Properties predicted by machine learning for possibly hypothetical materials (not calculations):

Task: estimate the ML-r²SCAN+rVV10 result for lead chloride (100) on a tantalum oxynitride (111) substrate, lattice match 2.
Answer: shortest distance across 2.33 Å